Estimates for ideal, clean interfaces

Q: What does ML-predicted r2SCAN+rVV10 give for I4/mmm WSi2(001) on Pnma Ni2Si(100)?
A: The ideal work of separation is 4.5 J m⁻².

Q: What does ML-predicted r2SCAN+rVV10 give for the In(001) [I4/mmm]/YbHg(110) [Pm-3m] interface?
A: The ideal work of separation is 1.64 J m⁻².